Neural-network predictions (not calculations).

tetragonal Li4CuAgSb2 (#115) by ML-r2SCAN+rVV10 and r2SCAN => polaronic electron mass 0.281 m0